Machine-learning estimates, not calculations

{"formula": "VIr3(100) [Pm-3m] on a SrTiO3(100) [Pm-3m] substrate", "xc": "ML-estimated r²SCAN+rVV10", "remark": "this method failed a lab check: work of separation", "work of separation [J/m²]": 3.83}
{"formula": "PdCu3(100) [Pm-3m] on a Cu3Al(001) [Pmmn] substrate", "xc": "ML-estimated r²SCAN+rVV10", "work of separation [J/m²]": 3.47}
{"formula": "Fm-3m InTe(100) on P42/m PdS(110)", "xc": "ML-estimated r²SCAN+rVV10", "remark": "this method failed a lab check: work of separation", "work of separation [J/m²]": 0.76}
{"formula": "ScPt(110) [Pm-3m] on a Ca4Bi2O(001) [I4/mmm] substrate", "xc": "ML-estimated r²SCAN+rVV10", "remark": "this method failed a lab check: work of separation", "work of separation [J/m²]": 1.33}